At the ML-r2SCAN+rVV10 level, cubic RhSi (110) on GaSe (0001) (P63/mmc) (remark: this method failed a lab check) shows an ideal work of separation of 0.33 J/m^2.
At the ML-r2SCAN+U and HSE06 level, Li8Mn5P8O29 (Immm) shows a low-frequency dielectric constant of 8.1.